Output of a DFT surrogate

Formula	Symmetry	Case	Functional	Remark	Result
3C-AlN	-	silicon on the aluminum site	ML-r2SCAN with HSE06 band edges	further charges may be stable	ε(+1/0) − Ev 4.45 eV
Pt3NiMg4	R-3m	-	ML-r2SCAN	-	plasma energy 6.27 eV
ordered Hf0.5Zr4.5Nb12Co	R3m	-	ML-r2SCAN	-	formation energy 0.03 eV/atom
amorphous Si0.65La0.26Ga0.09O1.82	-	-	ML-r2SCAN+rVV10	a learned potential made the glass	elastic modulus (E) 70 GPa
amorphous Si0.43Se0.33Te0.24	-	-	ML-r2SCAN+rVV10	a learned potential made the glass	elastic modulus (E) 22.1 GPa
ZnCdO2	Cm	Li on Zn's site	ML-r2SCAN with HSE06 band edges	further charges may be stable	ε(0/-1) − Ev 0.20 eV
Pd4Sr2P3	P-42m	-	ML-r2SCAN	-	plasma energy 3.34 eV
PuLaN2I	P21/m	-	ML-HSE06	-	clamped-ion dielectric permittivity ε(∞) 6.43
Ge1−xSnx (x = 0.125)/Si1−xGex (x = 0.53125) interface, (110) orientation, at the in-plane lattice constant of Si	-	-	ML-HSE06 + SOC	this method failed a lab check	valence band offset Ev(first layer) − Ev(second layer) 0.79 eV
SrAl4SnO2(BO3)4	P-1	-	ML-r2SCAN	-	mh* 12.1 m₀
amorphous Y0.42Te0.35P0.14Se0.09	-	-	ML-r2SCAN+rVV10	a learned potential made the glass	elastic modulus (E) 47.8 GPa
Fe4Al10K3Ge4	P-3m1	-	ML-r2SCAN+rVV10	-	shear elastic modulus 29.4 GPa
Zn2EuAs2(01-13)	P-3m1	-	ML-r2SCAN	-	electron work function 3.40 eV
FrK2Ag3P2	R-3m	-	ML-r2SCAN+rVV10	-	mh* 0.77 m₀
TiMnN2(100)	P4/nmm	-	ML-RPBE	-	E_ads(O) from RPBE -0.03 eV
RuO2(110)/V(110) interface	-	-	ML-r2SCAN+rVV10	this method failed a lab check	work of separation W_sep 5.37 J/m²
C8H9GeO5S	P-1	-	ML-r2SCAN+rVV10	-	me* 4.6 m₀
Zr solute in Mo at 600 K	-	-	ML-r2SCAN	-	ΔG_seg at grain boundaries -0.62 eV
Fe12Zr2P7	P-6	-	ML-r2SCAN	-	intrinsic resistivity at 300 K 152 μΩ·cm
CuZn2InSe4	I-4	-	ML-r2SCAN	-	formation energy -0.70 eV/atom
FeZnGaGe	P42nm	(100) surface	ML-r2SCAN	-	electron work function 4.43 eV
MoCrAl3Si	C2	-	ML-r2SCAN, quasi-harmonic to first order	-	direction-averaged linear expansion coefficient αL(300 K) computed with the r2SCAN functional 10.5 ×10⁻⁶ K⁻¹
TaMgYSrO6	P-1	fluorine on the oxygen site, Δμ at the growth limit of lowest defect ΔHf	ML-r2SCAN with HSE06 band edges	further charges may be stable	ΔHf (EF = E_VBM + Eg/2) -0.59 eV
Fe2MgO4	I41/a	magnesium vacancy (V_Mg) diffusion, ion charge: 2, path: the easiest	ML-HSE06 on a learned potential's paths	-	activation barrier for hopping 0.73 eV